{"compound": "Sc8GeAs3Te4", "space_group": "R-3m", "method": "ML-r2SCAN", "solar absorptivity of the opaque material [%]": 60.9}
{"compound": "Y9Bi3As4O12", "space_group": "P1", "method": "ML-r2SCAN", "ν of the strongest IR band [cm-1]": 384}
{"compound": "CuCrF8", "space_group": "Cmcm", "method": "ML-r2SCAN+U and HSE06", "electronic polarisability [Å³ per formula unit]": 11.0}
{"compound": "NbRu2Mo", "space_group": "P4/mmm", "method": "ML-r2SCAN", "largest local spin moment inside an integration sphere [μ_B]": 0.45}
{"compound": "SrZn56Sn15", "space_group": "R-3", "method": "ML-r2SCAN", "interband ε2 at 0.5 eV": 164}
{"compound": "Hf4CN3", "space_group": "Cmmm", "method": "ML-r2SCAN", "Young's modulus of elasticity [GPa]": 452}
{"compound": "C5H6BrO7Cd3", "space_group": "Cmce", "method": "ML-r2SCAN+rVV10 shifted to the HSE06 gap", "index of refraction n for 589 nm light": 1.76}
{"compound": "Al2MoAu", "space_group": "P4/mmm", "method": "ML-r2SCAN", "product of resistivity and electron mean free path along the most favourable axis [×10⁻¹⁶ Ω m²]": 12.5}
{"compound": "FeIn2ZrO6", "space_group": "P1", "method": "ML-r2SCAN+U shifted to the HSE06 gap", "birefringence Δn at long wavelengths": 0.057}
{"compound": "LaCo2Ir2", "space_group": "I4/mmm", "method": "ML-r2SCAN", "reflectance at a wavelength of 450 nm [%]": 55.8}
{"compound": "Mn3GaN", "space_group": "Pm-3m", "system": "(111) facet", "method": "ML-r2SCAN", "mean tensile surface stress (τ11 + τ22)/2 [N/m]": 1.20}
{"compound": "PtTiO4", "space_group": "I4_1md", "method": "ML-r2SCAN", "predicted logarithmic volume derivative of the minimum direct bandgap [eV]": -1.89}